Rough figures, taken from calculations and perturbed at random

At the approximate HSE06 level, a complex of F on the O site and La at a Hf site in monoclinic HfO2 (remark: the host may rearrange around F_O–La_Hf(+2); the host may rearrange around La_Hf(+1)) shows a binding energy of the pair in charge state +2 of -0.03 eV.
At the approximate HSE06 level, La on Hf's site next to Si on Hf's site in Hf0.5Zr0.5O2 in hafnia's polar orthorhombic form, with Hf and Zr in alternate (001) planes shows a fixed-charge binding energy for La_Hf(-1) + Si_Hf(+1) → La_Hf–Si_Hf(0) of 0.88 eV.
According to approximate HSE06, a complex of a hydrogen atom at an interstitial site and a hydrogen interstitial in 4H-SiC has a Fermi-level-dependent binding energy at mid-gap of 1.03 eV.
According to approximate HSE06, a single Y atom replacing La immediately neighbouring one Si atom in place of a host La atom in hexagonal La2O3 in P-3m1 (remark: Si_La–Y_La(-1) has rearranged away from the named sites; the host may rearrange around Si_La–Y_La(-1)) has a pair binding energy (Si_La(-1) + Y_La(0) → Si_La–Y_La(-1)) of 0.34 eV.
According to approximate HSE06, substitutional gallium on the zirconium sublattice paired with gallium substituting for zirconium in baddeleyite (ZrO2) has an energy lowering upon pairing, Ga_Zr(-1) + Ga_Zr(-1) → Ga_Zr–Ga_Zr(-2) of -0.01 eV.
At the approximate HSE06 level, N substituting for P adjacent to one N atom in place of a host P atom in zinc-blende GaP shows a binding energy for E_F pinned at mid-gap of -0.4 eV.
At the approximate HSE06 level, the nearest-neighbour pair of the H interstitial and a single C atom replacing Si in silicon shows a binding energy (Fermi level at the valence band's top) of 0.6 eV.
At the approximate HSE06 level, the Si_Al-Zn_Al complex in alpha-Al2O3 in R-3c shows a stabilization energy of the pair in Si_Al(+1) + Zn_Al(-1) → Si_Al–Zn_Al(0) of 0.7 eV.